ML estimates for materials that may not exist (not calculations)

monoclinic PdSe2 by ML-DFT-r2SCAN => vibrational Helmholtz energy A_vib at 298 K -29 meV per atom
CaRhP2 [P4/nmm, tetragonal] by ML-DFT-r2SCAN => total DOS at the Fermi energy calculated with SOC 0.378 per eV per atom
KZnGaAs2 [C2/m, monoclinic] by ML-r2SCAN+rVV10 => ρ 4.47 g/cm^3
InGeS3 [C2/m, monoclinic] by ML-r2SCAN+rVV10 => 13 component of the elastic stiffness tensor in Voigt notation 17 GPa
La4CuP2F2 [R-3m, rhombohedral] by ML-DFT-r2SCAN => V/N 22.9 Å3/atom
CaCu6Ag2 [P6/mmm, hexagonal] by ML-DFT-r2SCAN => lowest plasmon excitation energy 7.3 eV
cubic potassium chloride (100) grown on cuprite cuprous oxide (110) by ML-r2SCAN+rVV10 with HSE06 band edges => conduction band offset ΔE_c (positive if lower in Cu2O) 1.28 eV
Bi2NiS5 [P-1, triclinic] by ML-r2SCAN+rVV10 => largest site-resolved magnetic moment 1.23 Bohr magnetons